1. tetragonal intermetallic Sr₂PdIn [P4/mmm]: ML-r2SCAN interband ε2 (1.25 eV) 14.8